Neural-network predictions (not calculations)

| crystal | space group | method | min. plasma freq. [eV] |
|---|---|---|---|
| Ga2In2Fe4Sr3 | P-3m1, trigonal | ML-r2SCAN | 1.0 |